A fitted model's guesses for materials that may not exist (not calculations).

At the ML-r²SCAN level, glassy Ni0.62Fe0.33Cu0.05 (remark: a learned potential made the glass) shows a formation energy of 0.06 eV/atom.